At the ML-r2SCAN with hybrid band edges level, 1L MoTe2 covered by amorphous Si0.9Al0.1O0.43P1.01 (remark: a learned potential made the glass; this method failed a lab check) shows an electron injection barrier of 0.71 eV.
According to ML-r2SCAN with hybrid band edges, GaN covered by amorphous B0.7La0.3O1.5 (remark: a learned potential made the glass; this method failed a lab check) has an electron injection barrier of 3.33 eV.
According to ML-r2SCAN with hybrid band edges, GaN covered by amorphous Tm0.6Ti0.4O1.7 (remark: a learned potential made the glass; this method failed a lab check; 4f levels left out) has an electron injection barrier of 1.16 eV.
According to ML-r2SCAN with hybrid band edges, 1L WSe2 covered by amorphous Sc0.6Si0.4O1.24N0.31 (remark: a learned potential made the glass; this method failed a lab check) has an electron injection barrier of 1.73 eV.
At the ML-r2SCAN with hybrid band edges level, SiGe3 covered by amorphous Sr0.5Er0.5O1.5N0.17 (remark: a learned potential made the glass; this method failed a lab check; 4f levels left out) shows an electron injection barrier of 1.88 eV.
According to ML-r2SCAN with hybrid band edges, amorphous In0.6Y0.4O0.91P0.39 on 4H-SiC (remark: a learned potential made the glass; this method failed a lab check) has an electron injection barrier of -1.22 eV.
According to ML-r2SCAN with hybrid band edges, GaN covered by amorphous Ho2O3 (remark: a learned potential made the glass; this method failed a lab check; 4f levels left out) has an electron injection barrier of 1.23 eV.
At the ML-r2SCAN with hybrid band edges level, amorphous Ti0.8N0.2O2.1 on InGaAs2 (remark: a learned potential made the glass; this method failed a lab check) shows an electron injection barrier of 1.45 eV.
At the ML-r2SCAN with hybrid band edges level, 1L MoS2 covered by amorphous Hf0.6Ho0.4O1.8 (remark: a learned potential made the glass; this method failed a lab check; 4f levels left out) shows an electron injection barrier of 2.98 eV.
According to ML-r2SCAN with hybrid band edges, 1L WS2 covered by amorphous BeCaO2 (remark: a learned potential made the glass; this method failed a lab check) has an electron injection barrier of 3.39 eV.
At the ML-r2SCAN with hybrid band edges level, 4H-SiC covered by amorphous Al0.7Mg0.3O0.98N0.25 (remark: a learned potential made the glass; this method failed a lab check) shows an electron injection barrier of 0.44 eV.
At the ML-r2SCAN with hybrid band edges level, GaN covered by amorphous Si0.1Hf0.9O2 (remark: a learned potential made the glass; this method failed a lab check) shows an electron injection barrier of 2.10 eV.
At the ML-r2SCAN with hybrid band edges level, 4H-SiC covered by amorphous Ta2Si2O9 (remark: a learned potential made the glass; this method failed a lab check) shows an electron injection barrier of 1.00 eV.
According to ML-r2SCAN with hybrid band edges, GaN covered by amorphous Zn0.9Ta0.1O0.7Sb0.3 (remark: a learned potential made the glass; this method failed a lab check) has an electron injection barrier of -0.14 eV.
According to ML-r2SCAN with hybrid band edges, amorphous Ho0.7Si0.3O1N0.43 on Si (remark: a learned potential made the glass; this method failed a lab check; 4f levels left out) has an electron injection barrier of 1.62 eV.
At the ML-r2SCAN with hybrid band edges level, amorphous Zn0.8Hf0.2O1.2 on 4H-SiC (remark: a learned potential made the glass; this method failed a lab check) shows an electron injection barrier of -1.24 eV.